# Estimates from a network trained on simulations for possibly hypothetical materials (not calculations)

compound & theory & remark & result \\
\hline
Al₀.₉₃₇₅Ga₀.₀₆₂₅As₀.₆₈₇₅P₀.₃₁₂₅/ZnSSe (62.5% Se) on AlAs(110) & ML-HSE06 with spin–orbit coupling & this method failed a lab check & valence band discontinuity ΔE_v (positive if higher in Al₀.₉₃₇₅Ga₀.₀₆₂₅As₀.₆₈₇₅P₀.₃₁₂₅) 0.59 eV \\
HgCdS (62.5% Hg)/In₀.₂₅Al₀.₇₅As₀.₇₅Sb₀.₂₅ on InP(001) & ML-HSE06 with spin–orbit coupling & this method failed a lab check & valence band discontinuity ΔE_v (positive if higher in Hg₀.₆₂₅Cd₀.₃₇₅S) -0.76 eV \\
GaAsP (87.5% P)/aluminum phosphide on AlAs(001) & ML-HSE06 with spin–orbit coupling & this method failed a lab check & valence band discontinuity ΔE_v (positive if higher in GaAs₀.₁₂₅P₀.₈₇₅) 0.66 eV \\
AlGaAs (62.5% Al)/Al₀.₉₃₇₅Ga₀.₀₆₂₅As₀.₅Sb₀.₅ on InP(110) & ML-HSE06 with spin–orbit coupling & this method failed a lab check & valence band discontinuity ΔE_v (positive if higher in Al₀.₆₂₅Ga₀.₃₇₅As) -0.21 eV \\